Surrogate-model predictions

ML-r2SCAN+rVV10 run on orthorhombic Mo2C(101) grown on cubic HgF2(111) (remark: this method failed a lab check: work of separation) finished: separation work = 3.82 J/m²
ML-r2SCAN+rVV10 run on R-3m Sb(0001) on Pnma IrSi(010) finished: separation work = 1.3 J/m²